* amorphous Fe–Sc–Si (78 at.% Fe, 13 at.% Sc and 9 at.% Si): ML-r2SCAN meta-GGA (remark: a learned potential made the glass) density 6.5 g/cm³